Predictions of a model fitted to DFT for materials that may not exist (not simulated directly).

At the ML-r2SCAN+rVV10 with HSE06 band edges level, the single-layer SnS/Cu(100) interface (remark: this method failed a lab check) shows an electron Schottky barrier of 0.8 eV.
At the ML-r2SCAN+rVV10 level, melt-quenched amorphous Se69Ga11As11Ge9 (remark: a learned potential made the glass) shows a material density of 4.4 g/cm3.
At the ML-r²SCAN level, a dilute Ag solute in Sn (space group Fm-3m) shows a solution enthalpy referenced to the pure solute element of 0.4 eV.
At the ML-r²SCAN level, DyWO4Br (space group P-1) shows a me* of 1.6 mₑ.
According to ML-r²SCAN, the Al3Cu/a-ZrO2 interface (remark: a learned potential made the glass; this method failed a lab check) has a Φm,eff of 3.6 eV.
At the ML-r2SCAN with HSE06 band edges level, a TiNi/diamond(001) Schottky junction (remark: this method failed a lab check) shows an electron Schottky barrier of 3.9 eV.
According to ML-HSE, Sr2ZnSb2 (space group #42) has a high-frequency dielectric constant ε∞ of 10.
According to ML-r2SCAN+U, Li4CrNbO6 (space group #5) has a bulk modulus B0 of 111 GPa.
At the ML-r2SCAN+rVV10 level, the Re(0001)–rock salt-type SrO(110) interface (remark: this method failed a lab check) shows a separation work of 1.5 J/m2.
At the ML-r2SCAN+rVV10 with HSE06 band edges level, the P-3m1 NiTe2(0001)/P2_1/m V2O5(001) interface (remark: this method failed a lab check) shows an electron Schottky barrier of 0.4 eV.
At the ML-r2SCAN with HSE06's shift level, amorphous Ge14As4Se52Si30 (remark: a learned potential made the glass; this method failed a lab check) shows an estimated Tauc-plot optical bandgap of 1.8 eV.
At the ML-r2SCAN+rVV10 with HSE06 band edges level, the P-6m2 ZrTe(10-10)/C2/m MgV2O6(10-1) interface, lattice match 4 (remark: this method failed a lab check) shows an electron Schottky barrier of 0.6 eV.
At the ML-r2SCAN+U+rVV10 level, RbSrCoCl5 (space group C2/c) shows an effective mass (holes) of 11 mₑ.
According to ML-RPBE, Zr6Pt2Pb(101) surface (space group #140) has a DFT (RPBE) adsorption energy for H* of -1.0 eV.
According to ML-r²SCAN, Sr2Ni12P7 (space group #174) has a bulk modulus B0 of 156 GPa.
According to ML-r²SCAN, Ag16MnZn7Si8Se32(100) surface (space group #82) has a surface formation energy of 0.5 J/m2.